Surrogate-model predictions

{"formula": "ThN(100)/tetragonal MoO2(001) interface", "xc": "estimated r²SCAN+rVV10", "work of separation W_sep [J/m2]": 3.65}
{"formula": "Ta2Ni(110)/Co2B(110) interface", "xc": "estimated r²SCAN+rVV10", "work of separation W_sep [J/m2]": 5.4}
{"formula": "P63/mmc Pt2B(0001) on I4/mcm Ta2Ni(110)", "xc": "estimated r²SCAN+rVV10", "work of separation W_sep [J/m2]": 5.24}
{"formula": "Pm-3m SrZrO3(100) on P42/mnm MgH2(100)", "xc": "estimated r²SCAN+rVV10", "work of separation W_sep [J/m2]": 1.12}
{"formula": "cubic La(111)/IrO2(100) interface", "xc": "estimated r²SCAN+rVV10", "work of separation W_sep [J/m2]": 5.45}
{"formula": "Pm-3m Sr3SnO(100) on I-42d SiO2(110)", "xc": "estimated r²SCAN+rVV10", "remark": "this method failed a lab check: work of separation", "work of separation W_sep [J/m2]": 2.34}
{"formula": "Pnnm CuSe2(010) on R-3m B13C2(0001)", "xc": "estimated r²SCAN+rVV10", "work of separation W_sep [J/m2]": 1.96}
{"formula": "GaSb(100)/cubic ZrO2(111) interface", "xc": "estimated r²SCAN+rVV10", "work of separation W_sep [J/m2]": 0.66}
{"formula": "WN(10-10)/LaNi2(100) interface", "xc": "estimated r²SCAN+rVV10", "work of separation W_sep [J/m2]": 2.59}
{"formula": "In(101)/Rb2P3(111) interface", "xc": "estimated r²SCAN+rVV10", "remark": "this method failed a lab check: work of separation", "work of separation W_sep [J/m2]": 0.49}
{"formula": "CuInSe2(110)/LaLuO3(001) interface", "xc": "estimated r²SCAN+rVV10", "work of separation W_sep [J/m2]": 1.21}
{"formula": "Fd-3m CoAl2O4(100) on Pnma SrZrO3(101)", "xc": "estimated r²SCAN+rVV10", "work of separation W_sep [J/m2]": 2.5}